Rough figures, taken from calculations and perturbed at random.

The dopant segregation energy (interface minus Si bulk) for Ga in place of Ge or Si at the interface of Si0.5Ge0.5 on Si(001) (1.69×10¹⁴ per cm²) (remark: the alloy is an ordered stand-in), according to approximate HSE, is about -0.33 eV.
Question: For Ti2N on AlN(0001) (remark: this method failed its lab check), what is the n-type SBH in approximate r²SCAN with HSE06 band edges? Answer: 2.3 eV.
For reference, the approximate HSE acceptor ionization energy (0/-) for As on Si's site next to C on O's site in α-quartz SiO2 (P3221) (remark: As_Si–C_O can rearrange into a lower defect) is about 5.47 eV.
Approximate HSE | the vacancy neighboring a substitutional B dopant in diamond cubic Si (No. 227) | complex binding energy (neutral pair from neutral constituents, isolated defects minus complex) | about 1.06 eV
The dopant segregation energy (interface minus Si bulk) that approximate r²SCAN assigns to Si$_{0.5}$Ge$_{0.5}$ on (111) Si with N substitution for either Ge or Si at the interface (1.95 × 10¹⁴ atoms per square centimeter) (remark: another sort of site lies lower; the alloy is an ordered stand-in) is -0.15 eV.
The donor ionization energy (+/0) that approximate HSE assigns to the K interstitial neighboring Mg substituting for Si in α-quartz SiO$_2$ (remark: the host may rearrange around Mg_Si–K_i(+1); Mg_Si–K_i(+1) may not be converged) is about 5.7 eV.
Modelling Si-site In at the junction of amorphous Ti$_{0.50}$Si$_{0.50}$ with Si (sample no. 11, layer 1, site no. 1, local environment: 3 Ti, 3 Si) with approximate HSE06 + spin-orbit coupling, one finds that the electron barrier height shift is about 0.2 eV.
We report the approximate HSE energy of partitioning from InP into In$_{0.5}$Ga$_{0.5}$As for Sc in place of Ga or In at the interface of In0.5Ga0.5As on InP(001) (1.43×10¹⁴ per cm²) as about 0.3 eV.
